Estimates, from a fitted model

Columns: ML-estimated refractive index n; ML-estimated formation enthalpy [eV/atom]; ML-estimated melting point [K]; ML-estimated bulk modulus [GPa]
Ho3B5O12: 1.81, -3.3, 1807, 191
SiCO3: 1.48, -2.1, 587, 17.3
SrPdO3: 2.74, -1.7, 1529, 127
ordered Mg0.5Hg0.5TiSe3: 3.18, -1.0, 1133, 46.3
Hg2MgS2O14H12: 1.62, -1.2, 585, 33.5
KSc3Cr2O8(OH)6: 1.83, -2.1, 1029, 44.9
Na3CaMg3FeH14: 1.86, -0.32, 887, 41.8
Sr2Hg3H24Cl8O13: 1.65, -1.1, 534, 27.0